Surrogate-model predictions for possibly hypothetical materials

PbBi6SrI12 [R-3] was studied in ML-r2SCAN, where its r2SCAN gap without the coupling equals 1.81 eV.

Within ML-r2SCAN, AlH2(BH4) [No. 15] is found to have a r2SCAN gap without the coupling of 5.18 eV.

Within ML-r2SCAN, beta-Zn2(SeO3)Cl2 is found to have a r2SCAN gap without the coupling of 4.64 eV.

BaSbNaH [No. 1] was studied in ML-r2SCAN, where its r2SCAN gap without the coupling equals 1.04 eV.

NaScF4 [No. 31] was studied in ML-r2SCAN, where its r2SCAN gap without the coupling equals 7.21 eV.

NaY2AgSn2Te6 [No. 8] was studied in ML-r2SCAN, where its r2SCAN gap without the coupling equals 0.86 eV.

Cs3GeS3 [No. 14] was studied in ML-r2SCAN, where its r2SCAN gap without the coupling equals 2.75 eV.

RbZnScF6 [Imma] was studied in ML-r2SCAN, where its r2SCAN gap without the coupling equals 5.28 eV.

Within ML-r2SCAN, Y2HfS5 [Pnma] is found to have a r2SCAN gap without the coupling of 1.59 eV.

Within ML-r2SCAN, K2Ni3F8 [No. 12] is found to have a r2SCAN gap without the coupling of 3.87 eV.

Within ML-r2SCAN, C8H12Cl2O4S2Al [P21] is found to have a r2SCAN gap without the coupling of 3.53 eV.

Within ML-r2SCAN, SnSb2F8 [No. 12] is found to have a r2SCAN gap without the coupling of 4.09 eV.

Within ML-r2SCAN, C11Si8N2S [P21] is found to have a r2SCAN gap without the coupling of 1.42 eV.

BaZnOTe [No. 62] was studied in ML-r2SCAN, where its r2SCAN gap without the coupling equals 2.40 eV.

RbNiO [No. 139] was studied in ML-r2SCAN, where its r2SCAN gap without the coupling equals 0.73 eV.

Na5TlO4 [No. 61] was studied in ML-r2SCAN, where its r2SCAN gap without the coupling equals 1.70 eV.